# Properties predicted by machine learning for real and hypothetical materials (not calculations)

Formula, Functional, Remark, Unrelaxed interfacial separation energy per unit area [J m⁻²]
CoLu/amorphous HfO2 stack, ML-r2SCAN, a learned potential made the glass, 3.38
AuLa on amorphous HfO2 with 4.5 O/nm² between them, ML-r2SCAN, a learned potential made the glass, 3.44
"Zr3Ba/amorphous HfO2 stack, interfacial oxygen 2 nm⁻²", ML-r2SCAN, a learned potential made the glass, 2.90
LaMg/amorphous ZrO2 stack, ML-r2SCAN, a learned potential made the glass, 3.26
largely disordered Tl3Ir/amorphous HfSiO4 stack, ML-r2SCAN, a learned potential made the glass, 0.38
largely disordered Pb3Zr/amorphous ZrO2 stack, ML-r2SCAN, a learned potential made the glass, 1.40
Hf3Lu/amorphous ZrO2 stack, ML-r2SCAN, a learned potential made the glass, 4.46
Lu3Zn on amorphous HfO2 with 4.5 O/nm² between them, ML-r2SCAN, a learned potential made the glass, 4.21
"crystalline HfNiC2/amorphous ZrO2 stack, interfacial oxygen 4.5 nm⁻²", ML-r2SCAN, a learned potential made the glass, 3.89
crystalline HfN/amorphous HfO2 stack, ML-r2SCAN, a learned potential made the glass, 2.78
largely disordered Ir3La/amorphous SiO2 stack, ML-r2SCAN, a learned potential made the glass, 2.00
largely disordered Zn3Cr/amorphous Al2O3 stack, ML-r2SCAN, a learned potential made the glass, 1.23